Task: estimate the ML-r2SCAN, from the Fermi surface result for V$_6$OsSi (space group Pm$\bar{3}$, cubic).
Answer: ⟨ω$_p$⟩ 3.17 eV

Task: estimate the ML-r2SCAN result for Pd$_5$GaSi (space group P4/mmm, tetragonal).
Answer: plasma frequency 5.09 eV

Q: What does ML-r2SCAN give for BaAu$_6$Al$_3$ (space group P1, triclinic)?
A: The plasma frequency is 3.73 eV.

Q: What does ML-r2SCAN give for TaNb$_2$Fe$_5$B$_2$ (space group P4/mbm, tetragonal)?
A: The plasma frequency is 2.37 eV.

Task: estimate the ML-r2SCAN+rVV10 result for Ca$_{16}$Bi$_6$Sb$_9$Mo$_2$P$_2$ (space group Cm, monoclinic).
Answer: plasma frequency 1.25 eV

Task: estimate the ML-r2SCAN result for Sc$_3$Ag (space group Cmcm, orthorhombic).
Answer: plasma frequency 1.97 eV

Task: estimate the ML-r2SCAN result for Sc$_5$Ga$_5$Al$_2$ (space group C2/m, monoclinic).
Answer: plasma frequency 2.90 eV

Task: estimate the ML-r2SCAN, from the Fermi surface result for CuTe$_3$ (space group Cmcm, orthorhombic).
Answer: ⟨ω$_p$⟩ 6.00 eV

Q: What does ML-r2SCAN give for BaPtAl4Ge2 (space group R-3m)?
A: The plasma frequency is 3.50 eV.

Task: estimate the ML-r2SCAN+rVV10 result for La4CrScS2 (space group P2/m).
Answer: plasma frequency 2.00 eV

Q: What does ML-r2SCAN give for Ta$_4$MgBi (space group P$\bar{6}$m2, hexagonal)?
A: The plasma frequency is 3.43 eV.

Task: estimate the ML-r2SCAN result for PdTi$_2$AsTe$_2$ (space group R$\bar{3}$m, rhombohedral).
Answer: plasma frequency 2.50 eV

Q: What does ML-r2SCAN+rVV10 give for Mg$_3$Hg$_2$BiPt$_3$ (space group Pnma, orthorhombic)?
A: The plasma frequency is 4.36 eV.

Q: What does ML-r2SCAN give for Y$_2$Ga$_3$Fe$_7$Ir$_2$ (space group P6$_3$/mmc, hexagonal)?
A: The plasma frequency is 2.49 eV.

Task: estimate the ML-r2SCAN result for Cs$_3$Ag$_2$InF$_9$ (space group P$\bar{3}$m1, trigonal).
Answer: plasma frequency 0.79 eV

Q: What does ML-r2SCAN give for Pd$_6$SiAs$_2$ (space group P$\bar{6}$2m, hexagonal)?
A: The plasma frequency is 4.06 eV.

Q: What does ML-r2SCAN give for BaNb$_6$Ni$_4$Pt (space group C2/m, monoclinic)?
A: The plasma frequency is 2.75 eV.

Q: What does ML-r2SCAN give for VCrFeZn (space group F$\bar{4}$3m, cubic)?
A: The plasma frequency is 1.77 eV.

Q: What does ML-r2SCAN give for RhMn$_2$Zn$_3$Ga$_3$ (space group P$\bar{6}$2m, hexagonal)?
A: The plasma frequency is 4.24 eV.

Q: What does ML-r2SCAN give for Pd6SnSb2 (space group P-62m)?
A: The plasma frequency is 4.42 eV.

Q: What does ML-r2SCAN give for Sc$_2$Pd$_4$Au$_3$Ge (space group P$\bar{4}$m2, tetragonal)?
A: The plasma frequency is 4.00 eV.

Q: What does ML-r2SCAN give for Ti2MoGe6 (space group C222)?
A: The plasma frequency is 3.54 eV.

Task: estimate the ML-r2SCAN result for Ba$_5$Sn$_3$ (space group I4/mcm, tetragonal).
Answer: plasma frequency 0.74 eV

Q: What does ML-r2SCAN give for Ta$_3$Ni$_4$Pt$_{18}$Au$_4$ (space group R$\bar{3}$m, rhombohedral)?
A: The plasma frequency is 3.28 eV.

Q: What does ML-r2SCAN give for CrFe2B4 (space group Immm)?
A: The plasma frequency is 2.81 eV.

Q: What does ML-r2SCAN give for Mg$_3$InGa (space group P2$_1$/m, monoclinic)?
A: The plasma frequency is 6.43 eV.

Task: estimate the ML-r2SCAN result for RhPt$_3$Si$_8$ (space group I4cm, tetragonal).
Answer: plasma energy ħω_p (r2SCAN) 4.17 eV

Task: estimate the ML-r2SCAN result for Ca$_2$Y$_5$AsP$_6$ (space group P$\bar{3}$1m, trigonal).
Answer: plasma frequency 2.48 eV

Task: estimate the ML-r2SCAN result for Ca$_5$YAu$_6$ (space group Cmmm, orthorhombic).
Answer: plasma frequency 5.53 eV

Task: estimate the ML-r2SCAN result for La8Zn3Ga8SiAu2 (space group P4/mmm).
Answer: plasma frequency 2.53 eV

Task: estimate the ML-r2SCAN result for Sc5Pd9Si7 (space group P-6).
Answer: plasma frequency 2.04 eV

Q: What does ML-r2SCAN give for Ag$_4$CoCu$_{15}$ (space group P4/mmm, tetragonal)?
A: The plasma frequency is 6.17 eV.